Approximate values from a learned model for known or invented materials (not first-principles results)

Amm2 KNbO3(010) on Cmc21 Y3GaO6(110) was studied in ML-r2SCAN+rVV10 (remark: this method failed a lab check), where its work of separation W_sep equals 1.40 J m⁻².